Values estimated by a neural network.

At the ML-DFT-PBEsol level, CaOsP in P63/mmc shows a K0 of 116 GPa.